Machine-learning estimates, not calculations

compound & method & remark & work of separation W$_{sep}$ [J/m^2] \\
\hline
Im-3m Li(110) on Pm-3m YPt3(110) & ML-r²SCAN+rVV10 & - & 3.4 \\
Pm-3m ScPd3(100) on P63/mmc WSe2(0001) & ML-r²SCAN+rVV10 & this method failed a lab check: work of separation & 1.3 \\
cubic TiTc(100)/cubic Ti$_{3}$AlN(100) stack & ML-r²SCAN+rVV10 & - & 4.7 \\
tetragonal TaTe$_{4}$(110)/cubic ZrRh$_{3}$(110) stack & ML-r²SCAN+rVV10 & - & 2.1 \\
Aea2 Si2CN4(100) on Fm-3m LiI(110) & ML-r²SCAN+rVV10 & - & 0.5 \\
orthorhombic Ga(100)/hexagonal HfB$_{2}$(10-11) stack & ML-r²SCAN+rVV10 & - & 2.4 \\
tetragonal CuGaSe$_{2}$(101)/hexagonal CuI(11-20) stack & ML-r²SCAN+rVV10 & - & 0.3 \\
C2/m CuAl(11-2) on P63/mmc Zr(0001) & ML-r²SCAN+rVV10 & - & 3.4 \\